Estimated by a model fitted to DFT

a film of CoPt(101) [P4/mmm] on V(110) [Im-3m] was studied in ML-estimated r²SCAN+rVV10, where its work of separation equals 5.3 J/m².